Estimated by a model fitted to DFT

Compound & Theory & Work of separation [J/m²] \\
\hline
R-3m LiPb(10-11) on Im-3m Fe(100) & surrogate r2SCAN+rVV10 & 2.22 \\
Pnma SrNbO3(010) on C2/m CuAl(001) & surrogate r2SCAN+rVV10 & 2.25 \\